crystal  symmetry  case  method  remark  (+/0) CTL below the CBM [eV]
BaO  P6_3/mmc, No. 194  La atom occupying a Ba lattice site  ML-HSE06  further charges may be stable  0.0